Task: estimate the ML-r2SCAN+U shifted to the HSE06 gap result for rhombohedral W$_{3}$Sb$_{2}$O$_{12}$ (R32).
Answer: absorption threshold for vertical transitions at α = 10 μm⁻¹ 4.42 eV

Q: What does ML-r2SCAN+rVV10 shifted to the HSE06 gap give for Fr5AuO2Te (P4/mmm)?
A: The absorption threshold for vertical transitions at α = 10 μm⁻¹ is 3.62 eV.

Task: estimate the ML-r2SCAN shifted to the HSE06 gap result for tetragonal RaLa$_{2}$CoTe$_{5}$ (I4/mcm).
Answer: absorption threshold for vertical transitions at α = 10 μm⁻¹ 1.97 eV

Q: What does ML-r2SCAN shifted to the HSE06 gap give for KCdAlF6 (Imma)?
A: The absorption threshold for vertical transitions at α = 10 μm⁻¹ is 8.50 eV.

Task: estimate the ML-r2SCAN+U shifted to the HSE06 gap result for Cu5(VO4)4 (P-1).
Answer: absorption threshold for vertical transitions at α = 10 μm⁻¹ 1.57 eV

Task: estimate the ML-r2SCAN shifted to the HSE06 gap with spin–orbit coupling result for orthorhombic CsKZnPb (Amm2).
Answer: absorption threshold for vertical transitions at α = 10 μm⁻¹ 1.26 eV

Task: estimate the ML-r2SCAN shifted to the HSE06 gap result for tetragonal SrCaTi$_{2}$N$_{4}$ (P4mm).
Answer: absorption threshold for vertical transitions at α = 10 μm⁻¹ 2.73 eV

Q: What does ML-r2SCAN+rVV10 shifted to the HSE06 gap give for orthorhombic Ga$_{2}$PbS$_{4}$ (Pnma)?
A: The absorption threshold for vertical transitions at α = 10 μm⁻¹ is 3.67 eV.

Q: What does ML-r2SCAN+rVV10 shifted to the HSE06 gap give for cubic Cs$_{2}$LiBiCl$_{6}$ (Fm$\bar{3}$m)?
A: The absorption threshold for vertical transitions at α = 10 μm⁻¹ is 4.90 eV.

Q: What does ML-r2SCAN+U shifted to the HSE06 gap give for orthorhombic ZnGeCl$_{4}$ (Pmn2$_{1}$)?
A: The absorption threshold for vertical transitions at α = 10 μm⁻¹ is 4.87 eV.

Task: estimate the ML-r2SCAN shifted to the HSE06 gap result for monoclinic Li$_{2}$BaMo$_{2}$O$_{8}$ (C2/c).
Answer: absorption threshold for vertical transitions at α = 10 μm⁻¹ 5.93 eV

Task: estimate the ML-r2SCAN shifted to the HSE06 gap result for monoclinic LuNbO$_{4}$ (C2/m).
Answer: absorption threshold for vertical transitions at α = 10 μm⁻¹ 5.61 eV

Q: What does ML-r2SCAN+rVV10 shifted to the HSE06 gap give for tetragonal Tl$_{2}$BeGeTe$_{4}$ (I$\bar{4}$2m)?
A: The absorption threshold for vertical transitions at α = 10 μm⁻¹ is 1.70 eV.

Q: What does ML-r2SCAN+U shifted to the HSE06 gap give for MgCoCdF6 (P312)?
A: The absorption threshold for vertical transitions at α = 10 μm⁻¹ is 7.56 eV.

Task: estimate the ML-r2SCAN+rVV10 shifted to the HSE06 gap result for triclinic CuC$_{10}$N$_{2}$H$_{6}$I$_{4}$Br$_{2}$ (P$\bar{1}$).
Answer: absorption threshold for vertical transitions at α = 10 μm⁻¹ 3.72 eV

Q: What does ML-r2SCAN shifted to the HSE06 gap give for monoclinic K$_{6}$HCl$_{5}$ (C2/m)?
A: The absorption threshold for vertical transitions at α = 10 μm⁻¹ is 5.81 eV.

Q: What does ML-r2SCAN shifted to the HSE06 gap give for Ag2MgF4 (Pbam)?
A: The absorption threshold for vertical transitions at α = 10 μm⁻¹ is 5.46 eV.

Task: estimate the ML-r2SCAN shifted to the HSE06 gap with spin–orbit coupling result for trigonal RbPbSbBr$_{6}$ (P312).
Answer: absorption threshold for vertical transitions at α = 10 μm⁻¹ 3.24 eV

Task: estimate the ML-r2SCAN shifted to the HSE06 gap result for tetragonal La$_{3}$WN$_{5}$ (I4/mcm).
Answer: absorption threshold for vertical transitions at α = 10 μm⁻¹ 2.82 eV

Q: What does ML-r2SCAN+U shifted to the HSE06 gap give for cubic Mg$_{3}$Ta$_{2}$Cu$_{4}$Ge$_{2}$O$_{16}$ (Pn$\bar{3}$)?
A: The absorption threshold for vertical transitions at α = 10 μm⁻¹ is 4.50 eV.

Q: What does ML-r2SCAN shifted to the HSE06 gap with spin–orbit coupling give for AlBi₂I₉ (C2/m, No. 12)?
A: The absorption threshold for vertical transitions at α = 10 μm⁻¹ is 2.21 eV.

Q: What does ML-r2SCAN+rVV10 shifted to the HSE06 gap give for trigonal GaAsHBr (P3m1)?
A: The absorption threshold for vertical transitions at α = 10 μm⁻¹ is 3.25 eV.

Task: estimate the ML-r2SCAN+U shifted to the HSE06 gap result for hexagonal NaN$_{2}$O$_{5}$ (P6$_{3}$mc).
Answer: absorption threshold for vertical transitions at α = 10 μm⁻¹ 4.31 eV

Q: What does ML-r2SCAN+rVV10 shifted to the HSE06 gap give for ZnSn2SiO5 (P21/m)?
A: The absorption threshold for vertical transitions at α = 10 μm⁻¹ is 3.52 eV.